Estimates from a network trained on simulations:

When AcCa₂SbO₆ (space group Pc) is calculated with ML-r²SCAN, the D_calc is 6.23 g/cm3.
We ran ML-r²SCAN on Ca4Y2Mg12Cu3 (space group Cmcm) and found that its D_calc is 2.58 g/cm3.